Predictions of a model fitted to DFT for materials that may not exist (not first-principles results).

[ML-r2SCAN with hybrid band edges] a-Hf₀.₈Si₀.₂O₂ on InGaAs₂ (remark: a learned potential made the glass; this method failed a lab check): electron tunneling barrier = 3.19 eV
[ML-r2SCAN with hybrid band edges] a-Si₀.₉Y₀.₁O₁.₉₅ on InGaSb₂ (remark: a learned potential made the glass; this method failed a lab check): electron tunneling barrier = 4.37 eV
[ML-r2SCAN with hybrid band edges] a-SmTaO₄ on MoS₂ monolayer (remark: a learned potential made the glass; this method failed a lab check; 4f levels left out): electron tunneling barrier = 2.38 eV
[ML-r2SCAN with hybrid band edges] a-Al₀.₇Sn₀.₃O₁.₆₅ on GaN (remark: a learned potential made the glass; this method failed a lab check): electron tunneling barrier = 0.44 eV
[ML-r2SCAN with hybrid band edges] amorphous Ti1O1.71N0.19 on Ga2AsP (remark: a learned potential made the glass; this method failed a lab check): electron tunneling barrier = 0.02 eV
[ML-r2SCAN with hybrid band edges] a-La₀.₅Si₀.₅O₁.₂₇N₀.₃₂ on InGaAs₂ (remark: a learned potential made the glass; this method failed a lab check): electron tunneling barrier = 3.11 eV
[ML-r2SCAN with hybrid band edges] a-NdAlO₃ on SiGe₃ (remark: a learned potential made the glass; this method failed a lab check; 4f levels left out): electron tunneling barrier = 2.57 eV
[ML-r2SCAN with hybrid band edges] a-Hf₂La₂O₇ on AlGaAs₂ (remark: a learned potential made the glass; this method failed a lab check): electron tunneling barrier = 1.40 eV
[ML-r2SCAN with hybrid band edges] amorphous Mg0.9Ge0.1O1.1 on 4H-SiC (remark: a learned potential made the glass; this method failed a lab check): electron tunneling barrier = -0.17 eV
[ML-r2SCAN with hybrid band edges] a-Nb₀.₆Ti₀.₄O₂.₃ on 4H-SiC (remark: a learned potential made the glass; this method failed a lab check): electron tunneling barrier = -0.24 eV
[ML-r2SCAN with hybrid band edges] amorphous Be2Pr2O5 on Si (remark: a learned potential made the glass; this method failed a lab check; 4f levels left out): electron tunneling barrier = 2.10 eV
[ML-r2SCAN with hybrid band edges] a-ZrTe₂ on GaN (remark: a learned potential made the glass; this method failed a lab check): electron tunneling barrier = 0.89 eV
[ML-r2SCAN with hybrid band edges] amorphous Al0.5Si0.5N1.17 on Ge (remark: a learned potential made the glass; this method failed a lab check): electron tunneling barrier = 2.13 eV
[ML-r2SCAN with hybrid band edges] a-Al₀.₅B₀.₅O₀.₃₃N₀.₇₈ on MoSe₂ monolayer (remark: a learned potential made the glass; this method failed a lab check): electron tunneling barrier = 1.78 eV
[ML-r2SCAN with hybrid band edges] amorphous Ta1O2.14N0.24 on 3C-SiC (remark: a learned potential made the glass; this method failed a lab check): electron tunneling barrier = 1.12 eV
[ML-r2SCAN with hybrid band edges, after melting in r2SCAN] a-Y₂O₃ on GaAs (remark: this method failed a lab check): electron tunneling barrier = 1.66 eV
[ML-r2SCAN with hybrid band edges] amorphous Y0.6Al0.4O1.5 on GaN (remark: a learned potential made the glass; this method failed a lab check): electron tunneling barrier = 1.79 eV
[ML-r2SCAN with hybrid band edges] a-Ga₀.₆Be₀.₄O₀.₇₉N₀.₃₄ on MoSe₂ monolayer (remark: a learned potential made the glass; this method failed a lab check): electron tunneling barrier = 0.82 eV
[ML-r2SCAN with hybrid band edges] amorphous Ga0.9Si0.1O1.13N0.28 on 4H-SiC (remark: a learned potential made the glass; this method failed a lab check): electron tunneling barrier = -0.89 eV
[ML-r2SCAN with hybrid band edges] a-Ru₀.₉Tm₀.₁O₁.₉₅ on GaAs (remark: a learned potential made the glass; this method failed a lab check; 4f levels left out): electron tunneling barrier = 0.44 eV
[ML-r2SCAN with hybrid band edges] a-Dy₀.₆Al₀.₄O₁.₅ on Si (remark: a learned potential made the glass; this method failed a lab check; 4f levels left out): electron tunneling barrier = 1.75 eV
[ML-r2SCAN with hybrid band edges] a-Ge₀.₈Sr₀.₂O₁.₆N₀.₄ on GaN (remark: a learned potential made the glass; this method failed a lab check): electron tunneling barrier = 1.07 eV
[ML-r2SCAN with hybrid band edges] a-Ga₀.₅Zr₀.₅O₁.₅N₀.₁₇ on 4H-SiC (remark: a learned potential made the glass; this method failed a lab check): electron tunneling barrier = 0.15 eV
[ML-r2SCAN with hybrid band edges] amorphous La0.6Hf0.4O1.7 on GaAs (remark: a learned potential made the glass; this method failed a lab check): electron tunneling barrier = 2.08 eV
[ML-r2SCAN with hybrid band edges] a-HfSrO₃ on InGaAs₂ (remark: a learned potential made the glass; this method failed a lab check): electron tunneling barrier = 2.71 eV
[ML-r2SCAN with hybrid band edges] a-GaPrO₃ on GaN (remark: a learned potential made the glass; this method failed a lab check; 4f levels left out): electron tunneling barrier = 1.18 eV
[ML-r2SCAN with hybrid band edges] a-Y₀.₆Dy₀.₄O₁.₂₉N₀.₁₄ on 4H-SiC (remark: a learned potential made the glass; this method failed a lab check; 4f levels left out): electron tunneling barrier = -0.09 eV
[ML-r2SCAN with hybrid band edges] amorphous Ti0.9Sc0.1O1.95 on InGaAs2 (remark: a learned potential made the glass; this method failed a lab check): electron tunneling barrier = 1.48 eV
[ML-r2SCAN with hybrid band edges] a-Ga₀.₆Y₀.₄O₁.₅ on Si (remark: a learned potential made the glass; this method failed a lab check): electron tunneling barrier = 0.45 eV
[ML-r2SCAN with hybrid band edges] a-Sr₀.₈Nb₀.₂O₁.₃ on 4H-SiC (remark: a learned potential made the glass; this method failed a lab check): electron tunneling barrier = -0.46 eV
[ML-r2SCAN with hybrid band edges] a-Mg₀.₆Zr₀.₄O₁.₄ on Ge (remark: a learned potential made the glass; this method failed a lab check): electron tunneling barrier = 2.62 eV
[ML-r2SCAN with hybrid band edges] a-Ta₀.₇Si₀.₃O₂.₃₅ on InAlAs₂ (remark: a learned potential made the glass; this method failed a lab check): electron tunneling barrier = 1.07 eV